Estimates, from a fitted model

Columns: ML-estimated Poisson coefficient; ML-estimated formation enthalpy [eV/atom]
Rb₃PO₄ is 0.32 -2.48
CdIn₄ is 0.42 -0.03
Ti3Si0.14Ge0.86C2 is 0.20 -0.91
CaH₄CN₆ is 0.33 -0.24
NaCu₂Br₄Cl is 0.32 -0.86
Mn₂.₀₂V₁.₀₇₆Al₀.₈₇₆₉Ga₀.₀₂₇₁ is 0.22 -0.33
Pt3N is 0.37 0.24
PdTe₃ is 0.32 -0.25
CsCu₃ is 0.32 0.09
cubic Hf₀.₁Zr₀.₉C₀.₉₆ (Fm3̄m) is 0.19 -1.07
Nb₂C is 0.29 -0.60
Sm2MgPdO5 is 0.29 -2.94
SrY2Sc2Ag4O9 is 0.34 -2.56